Estimates for ideal, clean interfaces

ML-r2SCAN+rVV10 run on film of hexagonal SrIn2P2(0001) on rhombohedral InSe(0001) finished: interfacial work of separation = 0.7 J m⁻²
ML-r2SCAN+rVV10 run on film of L12 HfIr3(100) on fcc Ag(111) finished: interfacial work of separation = 3.3 J m⁻²
ML-r2SCAN+rVV10 run on film of B2 TbMg(100) on orthorhombic Sc2Se3(001) (remark: this method failed a lab check: work of separation) finished: interfacial work of separation = 1.9 J m⁻²
ML-r2SCAN+rVV10 run on film of rhombohedral PdCoO2(0001) on cubic Ti2C(111) finished: interfacial work of separation = 6.7 J m⁻²
ML-r2SCAN+rVV10 run on film of fcc Al(100) on M'-GdTaO4(010) (remark: this method failed a lab check: work of separation) finished: interfacial work of separation = 0.8 J m⁻²
ML-r2SCAN+rVV10 run on film of hexagonal VB2(10-12) on tetragonal AgGaSe2(101) (remark: this method failed a lab check: work of separation) finished: interfacial work of separation = 2.3 J m⁻²
ML-r2SCAN+rVV10 run on I4/mcm Ta2Ni(211) on Fm-3m NbN(100) finished: interfacial work of separation = 3.4 J m⁻²
ML-r2SCAN+rVV10 run on film of cubic ZrRu(100) on cubic LaMg(100) finished: interfacial work of separation = 3.6 J m⁻²
ML-r2SCAN+rVV10 run on Pm-3m Pd3Sn(110) on Pnma LaInO3(110) (remark: this method failed a lab check: work of separation) finished: interfacial work of separation = 1.3 J m⁻²
ML-r2SCAN+rVV10 run on film of hexagonal GaN(11-20) on cubic GaAs(110) finished: interfacial work of separation = 1.2 J m⁻²
ML-r2SCAN+rVV10 run on I41md NbAs(001) on Pm-3m Ti3InN(111) finished: interfacial work of separation = 3.8 J m⁻²
ML-r2SCAN+rVV10 run on film of cubic Nb3Sn(111) on WC-type ZrTe(10-11) finished: interfacial work of separation = 2.6 J m⁻²
ML-r2SCAN+rVV10 run on film of cubic NbC(100) on cubic CdTe(110) (remark: this method failed a lab check: work of separation) finished: interfacial work of separation = 0.7 J m⁻²
ML-r2SCAN+rVV10 run on film of fcc Ag(100) on tetragonal CdGeAs2(110) (remark: this method failed a lab check: work of separation) finished: interfacial work of separation = 1.3 J m⁻²
ML-r2SCAN+rVV10 run on film of cubic InP(100) on orthorhombic BaMgF4(010) finished: interfacial work of separation = 0.5 J m⁻²
ML-r2SCAN+rVV10 run on film of cubic CoSi2(111) on hexagonal Ti(0001) finished: interfacial work of separation = 4.4 J m⁻²
ML-r2SCAN+rVV10 run on Pnnm PtGe2(010) on Pnnm In4Se3(010) (remark: this method failed a lab check: work of separation) finished: interfacial work of separation = 0.6 J m⁻²
ML-r2SCAN+rVV10 run on film of cation-ordered rock-salt Li3NbO4(110) on tetragonal AgInSe2(110) finished: interfacial work of separation = 0.6 J m⁻²
ML-r2SCAN+rVV10 run on Ag(001) on PbF2(111) (fluorite structure) (remark: this method failed a lab check: a work of adhesion's change between two substrates) finished: interfacial work of separation = 0.6 J m⁻²
ML-r2SCAN+rVV10 run on film of α-B6O(01-12) on tetragonal SnO(001) finished: interfacial work of separation = 2.1 J m⁻²
ML-r2SCAN+rVV10 run on film of tetragonal CoPt(101) on marcasite-type CuSe2(101) finished: interfacial work of separation = 1.9 J m⁻²
ML-r2SCAN+rVV10 run on film of hexagonal TiB2(10-12) on α-Pt2Si(112) finished: interfacial work of separation = 3.6 J m⁻²
ML-r2SCAN+rVV10 run on Pm-3m ScRh3(110) on Fd-3m LaRu2(100) finished: interfacial work of separation = 4 J m⁻²
ML-r2SCAN+rVV10 run on film of D0a TaNi3(100) on tetragonal Fe2B(101) finished: interfacial work of separation = 4.4 J m⁻²
ML-r2SCAN+rVV10 run on P6/mmm YCu5(0001) on P4/mmm NbIr(101) finished: interfacial work of separation = 4 J m⁻²
ML-r2SCAN+rVV10 run on Im-3m Fe(100) on P63mc CdS(10-10) (remark: this method failed a lab check: work of separation) finished: interfacial work of separation = 1.4 J m⁻²
ML-r2SCAN+rVV10 run on Sr(111)/NiSi(011) (remark: this method has passed no lab check, and failed one on pairs that react) finished: interfacial work of separation = 2.2 J m⁻²
ML-r2SCAN+rVV10 run on film of delafossite PtCoO2(0001) on α-SnWO4(010) (remark: this method failed a lab check: work of separation) finished: interfacial work of separation = 1.8 J m⁻²
ML-r2SCAN+rVV10 run on film of fcc Cu(111) on tetragonal Cs2HgO2(001) (remark: this method failed a lab check: work of separation) finished: interfacial work of separation = 0.4 J m⁻²
ML-r2SCAN+rVV10 run on film of orthorhombic Pt2Ge3(100) on body-centered tetragonal In(101) finished: interfacial work of separation = 2.2 J m⁻²
ML-r2SCAN+rVV10 run on film of tetragonal Ta2B(001) on orthorhombic In4Se3(010) (remark: this method failed a lab check: work of separation) finished: interfacial work of separation = 1.9 J m⁻²
ML-r2SCAN+rVV10 run on film of antifluorite Ir2P(110) on CsCl-type YbIn(110) finished: interfacial work of separation = 3.3 J m⁻²